Rough figures, taken from calculations and perturbed at random

Compound & Space group & Case & Functional & Remark & Result \\
\hline
diamond cubic Si & Fd-3m & Se on the Si site next to interstitial F & approximate HSE06 & - & (+1/0) level measured from the valence band maximum 1.04 eV \\
4H-SiC & P63mc & nearest-neighbor pair of interstitial carbon and phosphorus on the carbon site & approximate HSE06 & P_C–C_i(0) is lower with its parts further apart & 0/-1 thermodynamic level below the CBM 0.82 eV \\
Hf0.5Zr0.5O2 in hafnia's polar orthorhombic form, with Hf and Zr in alternate (001) planes & - & complex of N replacing an O atom and a vacancy on the O site & approximate HSE06 & the host may rearrange around N_O–v_O(+7); N_O–v_O(+7) may not be converged; the host may rearrange around N_O(+5); N_O(+5) may not be converged; a level of N_O–v_O may be missing & binding energy (positive if they attract) (N_O(+5) + v_O(+2) → N_O–v_O(+7)) -0.33 eV \\
bixbyite In2O3 & Ia-3 & nearest-neighbor pair of Zr on the In site and Ge in place of one In atom & approximate HSE06 & - & binding energy evaluated at mid-gap -0.08 eV \\
GeO2 & P3121 & diffusing Pt interstitials in the +2 charge state, α-quartz & approximate r2SCAN & - & activation energy for migration (along [0 0 1]) 0.89 eV \\
wurtzite AlN & P63mc & boron substituting for aluminum next to an extra, interstitial hydrogen atom & approximate HSE06 & - & binding energy (positive if they attract) (B_Al(0) + H_i(+1) → B_Al–H_i(+1)) 1.33 eV \\
wurtzite GaN & - & substitutional carbon on the nitrogen sublattice & approximate HSE06 & - & +1/0 charge-state transition energy above the VBM 0.05 eV \\
α-quartz SiO2 & - & C occupying one Si site as a nearest neighbour of one F atom in an interstitial position & approximate HSE06 & C_Si–F_i(0) can rearrange into a lower defect; C_Si–F_i can rearrange into a lower defect; F_i can rearrange into a lower defect & binding energy (positive if they attract) (C_Si(0) + F_i(0) → C_Si–F_i(0)) 0.79 eV \\
zinc-blende ZnSe & - & single Se vacancy paired with the V_Zn defect at nearest-neighbour distance & approximate HSE06 & - & binding energy (positive if they attract) (v_Se(+2) + v_Zn(-1) → v_Se–v_Zn(+1)) 1.4 eV \\
θ-Al2O3 & - & In_int carrying total charge +3 & approximate r2SCAN & The r2SCAN search in the smaller supercell gave a path whose top lies 0.5 eV above this path's highest saddle in that same cell; In r2SCAN a form with the displaced host atom further from the guest, or the host further rearranged, lies up to 0.5 eV below the lowest compact form; The r2SCAN search in 100 sites also met a path whose top is at only about 0.8 eV & energy barrier for diffusion (excluding formation) (along [0 1 0]) 0.96 eV \\
monoclinic Ga2O3 & - & first-neighbour pair formed by Ca occupying one Ga site and the C_O substitutional defect & approximate HSE06 & the host may rearrange around C_O–Ca_Ga(+1) & E(+1/0) − E_VBM 3.02 eV \\
hexagonal La2O3 & P-3m1 & complex of Hf substituting for La and Zr in place of one La atom & approximate HSE06 & a level of Hf_La–Zr_La(-1) may be missing; a level of Hf_La(0) may be missing & binding energy of the complex formed via Hf_La(0) + Zr_La(-1) → Hf_La–Zr_La(-1) 0.18 eV \\
MgO & Fm-3m & N replacing an O atom & approximate HSE06 & - & +3/+1 level, VBM-referenced 0.2 eV \\
polar orthorhombic HfO2 & - & Ti_Hf-H_i pair & approximate HSE06 & - & energy lowering upon pairing, Ti_Hf(-2) + H_i(-1) → Ti_Hf–H_i(-3) -0.26 eV \\
tetragonal rutile SnO2 & - & complex of Sb on the Sn site and Sb in place of one Sn atom & approximate HSE06 & - & energy gain upon Sb_Sn(+1) + Sb_Sn(+1) → Sb_Sn–Sb_Sn(+2) -0.5 eV \\
cubic Y2O3 & - & Hf on Y's site next to interstitial H & approximate HSE06 & - & binding energy at E_F = the host's own trapped hole's level -0.55 eV \\
monoclinic ZrO2 & - & substitutional Ge on the Zr site adjacent to an extra O atom between lattice sites & approximate HSE06 & - & binding energy of the complex formed via Ge_Zr(0) + O_i(-2) → Ge_Zr–O_i(-2) 0.42 eV \\
cubic Sc2O3 & Ia-3 & nearest-neighbour pair of Si substituting for Sc and Si on the Sc sublattice & approximate HSE06 & - & binding energy, neutral complex from neutral partners 0.96 eV \\
BN & F-43m & C_B substitution paired with a missing B atom & approximate HSE06 & v_B(-3) may not be converged & defect-pair binding energy for C_B(+1) + v_B(-3) → C_B–v_B(-2) 2.23 eV \\
InGaZnO4 & P2/m & gallium replacing a zinc atom paired with tungsten substituting for indium, an ordered alloy & approximate HSE06 & - & complex binding energy, Ga_Zn(+1) + W_In(+2) → Ga_Zn–W_In(+3) -0.65 eV \\
beta-Si3N4 & - & complex of O replacing a N atom and a V_Si vacancy & approximate HSE06 & the host may rearrange around O_N–v_Si(+1); the host may rearrange around O_N–v_Si(0); O_N–v_Si can rearrange into a lower defect & +1/0 ionization level above the VBM 0.59 eV \\
zinc-blende InP & - & interstitial vanadium diffusion, 2+ charge state, unpaired electrons: 3 & approximate HSE & - & migration barrier in all three dimensions 0.74 eV \\
MoS2 & P63/mmc & interstitial La diffusion, bulk 2H, charge +3 & approximate r2SCAN & r2SCAN's barrier changed by -0.38 eV from the smaller supercell to the larger, so it may not be converged in the cell's size & migration barrier (within the (0 0 1) plane) 1.81 eV \\
α-Ge & - & single O interstitial and C at a site normally held by Ge side by side & approximate HSE06 & - & binding energy (positive if they attract) (Fermi level at the conduction band's bottom) 0.38 eV \\
rhombohedral LaAlO3 & - & Hf-on-Al substitution paired with the Ca-on-La substitution at nearest-neighbour distance & approximate HSE06 & - & reaction energy gain for Ca_La(-1) + Hf_Al(+1) → Ca_La–Hf_Al(0) 0.16 eV \\
sinoite (Si2N2O) & - & F_O-V_Si pair & approximate HSE06 & - & E_C − ε(-1/-2) 3.91 eV \\
CdTe & F-43m & Sn migration by the interstitial mechanism, zinc-blende, charge +2 & approximate HSE06 & - & kinetic barrier to long-range diffusion (in all three dimensions) 0.67 eV \\
C & Fd-3m & B_C-H_i complex & approximate HSE06 & - & stabilization energy of the pair in B_C(-1) + H_i(+1) → B_C–H_i(0) 2.55 eV \\
ZrSiO4 & I41/amd & La_Zr-Y_Zr complex & approximate HSE06 & - & binding energy in the neutral charge state 0.37 eV \\